{"formula": "B4C", "sg": "Cm, no. 8", "case": "interstitial H atom (H_i)", "xc": "an ML model of the study of a defect (r2SCAN, against HSE06's band edges)", "remark": "further charges may be stable", "defect formation enthalpy at mid-gap EF under the growth conditions most favourable to the defect [eV]": 2.4}
{"formula": "Tb2Zr2O5S2", "sg": "P-1, no. 2", "case": "S-site vacancy (V_S), under the most favorable growth conditions for the defect", "xc": "ML-r2SCAN with HSE06 band edges", "remark": "further charges may be stable", "defect formation energy at mid-gap [eV]": 0.7}
{"formula": "BAsO3", "sg": "P2_1/c, no. 14", "case": "B self-interstitial (B_i), under the most favorable growth conditions for the defect", "xc": "ML-r2SCAN+rVV10 with HSE06 band edges", "remark": "further charges may be stable", "defect formation energy at mid-gap [eV]": 4.7}
{"formula": "K5SrTaP4", "sg": "Cc, no. 9", "case": "interstitial H atom (H_i), under the most favorable growth conditions for the defect", "xc": "ML-r2SCAN+rVV10 with HSE06 band edges", "remark": "further charges may be stable", "defect formation energy at mid-gap [eV]": 1.0}
{"formula": "ordered Mg0.5Zn0.5Te0.5Se0.5", "sg": "R3m, no. 160", "case": "F substituting for Se (F_Se), under the most favorable growth conditions for the defect", "xc": "ML-r2SCAN+rVV10 with HSE06 band edges", "remark": "further charges may be stable", "defect formation energy at mid-gap [eV]": 1.7}
{"formula": "Na14Cd2O9", "sg": "P-3", "case": "In on Cd's site, in the growth that favours it most", "xc": "ML-r2SCAN with HSE06 band edges", "remark": "further charges may be stable", "defect formation energy at mid-gap [eV]": -0.6}
{"formula": "Sr2ZnSb2", "sg": "Ibam", "case": "Zn vacancy, in the growth that favours it most", "xc": "ML-r2SCAN+rVV10 with HSE06 band edges", "remark": "further charges may be stable", "defect formation energy at mid-gap [eV]": 0.4}
{"formula": "SrCaSn", "sg": "Pnma", "case": "interstitial H, in the growth that favours it most", "xc": "ML-r2SCAN with HSE06 band edges", "remark": "further charges may be stable", "defect formation energy at mid-gap [eV]": 0.6}